Estimated by a model fitted to DFT

Crystal & Case & Method & Result \\
\hline
baddeleyite-type HfO2 & Fe_i defect with one Mg atom in place of a host Hf atom as its nearest neighbour & surrogate HSE06 & binding energy (positive if they attract) (Mg_Hf(-2) + Fe_i(+3) → Mg_Hf–Fe_i(+1)) 2.58 eV \\
Si-I & Co_i defect next to a vacant Si site & ML-HSE06 & pair binding energy (v_Si(-1) + Co_i(+1) → v_Si–Co_i(0)) 1.73 eV \\
3C-SiC & Mo occupying one Si site with an extra Cu atom between lattice sites as its nearest neighbour & ML-predicted HSE06 & pair binding energy (Mo_Si(+1) + Cu_i(+1) → Mo_Si–Cu_i(+2)) -0.01 eV \\
α-Al2O3 & extra Li atom between lattice sites with the Sn-on-Al substitution as its nearest neighbour & surrogate HSE06 & binding energy (positive if they attract) (Sn_Al(+1) + Li_i(+1) → Sn_Al–Li_i(+2)) -0.36 eV \\